Estimates for ideal, clean interfaces

Task: estimate the ML-estimated r2SCAN+rVV10 result for Fm-3m Co2MnSn(100) on Fm-3m ZrO2(111) (remark: this method failed a lab check: work of separation).
Answer: interfacial work of separation 1.76 J m⁻²

Q: What does ML-estimated r2SCAN+rVV10 give for the monoclinic Ni₃Sn₄(201̄)/cubic FeRh(100) interface?
A: The interfacial work of separation is 3.52 J m⁻².

Q: What does ML-estimated r2SCAN+rVV10 give for the hexagonal Zr₅Si₃(0001)/hexagonal YGa₂(112̄0) interface?
A: The interfacial work of separation is 2.86 J m⁻².

Q: What does ML-estimated r2SCAN+rVV10 give for the tetragonal TaO₂(100)/orthorhombic Ag₂SO₄(001) interface (remark: this method failed a lab check: work of separation)?
A: The interfacial work of separation is 1.53 J m⁻².

Task: estimate the ML-estimated r2SCAN+rVV10 result for Fm-3m K2PdCl6(111) on P41212 SiO2(001).
Answer: interfacial work of separation 0.93 J m⁻²

Task: estimate the ML-estimated r2SCAN+rVV10 result for the cubic PbS(110)/cubic SrF₂(110) interface.
Answer: interfacial work of separation 0.64 J m⁻²

Q: What does ML-estimated r2SCAN+rVV10 give for the cubic Th(100)/orthorhombic Nb₃B₄(001) interface?
A: The interfacial work of separation is 3.34 J m⁻².

Task: estimate the ML-estimated r2SCAN+rVV10 result for the hexagonal BaAgSb(101̄0)/cubic Li₂Se(110) interface.
Answer: interfacial work of separation 0.44 J m⁻²

Q: What does ML-estimated r2SCAN+rVV10 give for Pnma Pt2Ge3(100) on Fm-3m RbH(110) (remark: this method failed a lab check: work of separation)?
A: The interfacial work of separation is 1.28 J m⁻².

Task: estimate the ML-estimated r2SCAN+rVV10 result for Mg(0001) on Ti-ended PbTiO3(100) (tetragonal perovskite structure) (remark: this method failed a lab check: a work of adhesion's change between two substrates).
Answer: interfacial work of separation 1.35 J m⁻²

Task: estimate the ML-estimated r2SCAN+rVV10 result for R-3m Sb2Te3(0001) on P-3m1 Er2O2Se(0001).
Answer: interfacial work of separation 0.3 J m⁻²

Q: What does ML-estimated r2SCAN+rVV10 give for the orthorhombic PtGe₂(110)/hexagonal LaGa₂(101̄2) interface?
A: The interfacial work of separation is 2.35 J m⁻².

Task: estimate the ML-estimated r2SCAN+rVV10 result for BaO-terminated BaSnO₃(001) covered by CuPd(110) (remark: this method failed a lab check: a work of adhesion's change between two substrates).
Answer: interfacial work of separation 0.9 J m⁻²

Q: What does ML-estimated r2SCAN+rVV10 give for the cubic TmTl(100)/tetragonal Sn(101) interface?
A: The interfacial work of separation is 2.34 J m⁻².

Task: estimate the ML-estimated r2SCAN+rVV10 result for the orthorhombic V₂B₃(111)/rhombohedral Cs₂O(0001) interface (remark: this method failed a lab check: work of separation).
Answer: interfacial work of separation 0.6 J m⁻²

Q: What does ML-estimated r2SCAN+rVV10 give for the cubic TiC(100)/cubic PbS(100) interface (remark: this method failed a lab check: work of separation)?
A: The interfacial work of separation is 0.82 J m⁻².

Q: What does ML-estimated r2SCAN+rVV10 give for Sr-terminated SrHfO₃(010) covered by Zn(0001) (remark: this method failed a lab check: a work of adhesion's change between two substrates)?
A: The interfacial work of separation is 0.94 J m⁻².

Q: What does ML-estimated r2SCAN+rVV10 give for the cubic VIr₃(110)/orthorhombic Ti₆Ge₅(010) interface?
A: The interfacial work of separation is 5.37 J m⁻².

Task: estimate the ML-estimated r2SCAN+rVV10 result for Fm-3m Ir2P(111) on Pm-3m SrTl(100).
Answer: interfacial work of separation 2.52 J m⁻²

Q: What does ML-estimated r2SCAN+rVV10 give for Fm-3m ZrN(100) on P4/nmm BaHBr(001) (remark: this method failed a lab check: work of separation)?
A: The interfacial work of separation is 0.62 J m⁻².

Q: What does ML-estimated r2SCAN+rVV10 give for the tetragonal Mo₂N(101)/cubic Pt(100) interface?
A: The interfacial work of separation is 5.4 J m⁻².

Q: What does ML-estimated r2SCAN+rVV10 give for the tetragonal TiH₂(101)/monoclinic Pt₆Si₅(001) interface?
A: The interfacial work of separation is 2.39 J m⁻².

Task: estimate the ML-estimated r2SCAN+rVV10 result for the cubic NaCl(100)/tetragonal CdSnP₂(100) interface.
Answer: interfacial work of separation 0.18 J m⁻²

Task: estimate the ML-estimated r2SCAN+rVV10 result for the rhombohedral Bi₂Te₂S(0001)/rhombohedral Ba₃P₂O₈(0001) interface.
Answer: interfacial work of separation 0.25 J m⁻²